Compound, Symmetry, Method, Resistivity at 300 K [μΩ cm]
La4PdAu3, "P-6m2, No. 187", ML-r2SCAN meta-GGA, 55
Sc30As2P9S13, "P2, No. 3", ML-r2SCAN meta-GGA, 83
Y4Al6CuSi2Ag, "P-62m, No. 189", ML-r2SCAN meta-GGA, 34
V3ZnRuRh3, "Cmmm, No. 65", ML-DFT (PBEsol), 40
Y4NbN5, "I4/m, No. 87", ML-r2SCAN meta-GGA, 46
Ti2Si2Te2CN, "P63/mmc, No. 194", ML-r2SCAN meta-GGA, 40
CaZrMn4Si4, "Cmm2, No. 35", ML-r2SCAN meta-GGA, 97
WPd3, "R-3m, No. 166", ML-r2SCAN meta-GGA, 14
Cu3MoO3, "C2/m, No. 12", ML-r2SCAN meta-GGA, 38
NiCuZn2, Fddd, ML-r2SCAN meta-GGA, 6
Hf2TaC2, "C2/m, No. 12", ML-r2SCAN meta-GGA, 21
TaGa2Ag3, "P4/nmm, No. 129", ML-r2SCAN meta-GGA, 17